{"formula": "orthorhombic K₂GdV₅O₁₅", "sg": "#65", "xc": "ML-HSE", "high-frequency dielectric constant ε∞": 3.30}
{"formula": "single-layer PtS₂/Nb(110) interface", "xc": "ML-r2SCAN+rVV10 with HSE06 band edges", "remark": "this method failed a lab check", "Ec − EF at the interface [eV]": 1.89}
{"formula": "a-TeBOx (Te:B = 73:27)", "xc": "ML-r2SCAN+rVV10", "remark": "a learned potential made the glass", "formation energy [eV/atom]": -1.38}
{"formula": "trigonal Al₁₄As₃P₁₁", "sg": "#143", "xc": "ML-r2SCAN+rVV10", "me* [mₑ]": 0.41}